ML estimates for known or invented materials (not simulated directly):

| Crystal | Space group | Method | Result |
|---|---|---|---|
| Li10Mn3Al5Rh2 | R3m | ML-r²SCAN | ω$_p$,min 2.13 eV |
| SrThHg2Bi2 | P-6m2 | ML-r²SCAN | volume per atom 31.8 Å³ per atom |
| Ca3Eu6Al2In9Ag4 | P3 | ML-r²SCAN | interband ε$_2$ at 0.5 eV 68 |
| PtLaTaO6 | P42nm | ML-r²SCAN | Θ$_D$ from the first moment of the phonon DOS 673 K |